# Surrogate-model predictions

Within ML-r²SCAN+rVV10, Pnma YCrO3(100) on Fm-3m CaSe(100) (remark: this method failed a lab check) is found to have an interfacial work of separation of 0.92 J m-2.
Within ML-r²SCAN+rVV10, the monoclinic TiO (20-1)/rhombohedral CaCN2 (01-12) interface (remark: this method failed a lab check) is found to have an interfacial work of separation of 0.99 J m-2.